## amorphous As89Zr6Mg5 oxynitride with 26% N
an ML model of a learned potential results
density: 4.1 g/cm³

## glassy Ti0.57Hf0.43O2
ML-r2SCAN+rVV10 results
remark: a learned potential made the glass
formation energy: -3.5 eV/atom

## rhombohedral RhF3 (0001) grown on monoclinic In2Ge2O7 (010)
ML-r2SCAN+rVV10 results
remark: this method failed a lab check
work of separation: 1.9 J/m²

## a-ZrO2/Cd3Ba interface
ML-r²SCAN results
remark: a learned potential made the glass
unrelaxed work of separation: 1.7 J/m²

## Be2AmSi2O7 [Pmn21]
ML-r²SCAN results
bulk modulus: 127 GPa

## orthorhombic zinc metaphosphate [Pbcn], (131) surface, from the bulk band edges
ML-HSE06 results
ionization energy: 10.1 eV

## glassy In0.73Ga0.19Sn0.08O1.54
ML-r2SCAN+rVV10 results
remark: a learned potential made the glass
formation energy: -1.8 eV/atom

## a-In0.6Ta0.4O1.9–monolayer MoS2 interface
ML-r2SCAN with hybrid band edges results
remark: a learned potential made the glass; this method failed a lab check
electron barrier: 0.3 eV

## orthorhombic Cd3 Cs2 S4 [Ibam], (121) surface
ML-r²SCAN results
ionization energy: 4.9 eV

## glassy Si–B–N (62 at.% Si, 8 at.% B and 30 at.% N, 2.474 g/cm3)
ML-r²SCAN results
remark: a learned potential made the glass
static dielectric constant: 14

## Sr2CrN3 [P-1], Cr vacancy, in the growth that favours it most
ML-r2SCAN with HSE06 band edges results
remark: further charges may be stable
formation energy with Fermi level in mid gap: 3.7 eV

## monoclinic O4 Sb1 Sr1 Tl1 [P21/c]
ML-r2SCAN+rVV10 results
predicted band gap: 2.9 eV